Learned estimates of DFT results for known or invented materials (not simulated directly)

Q: What does ML-r²SCAN give for Rh5S8 (P-1, triclinic)?
A: The estimated energy band gap is 0.0 eV.

Task: estimate the ML-r²SCAN result for Fe and Rh on each other's sites in Sc2FeRh (Fm-3m) (charge: 0).
Answer: swap energy ΔE_swap for two nearby atoms 0.0 eV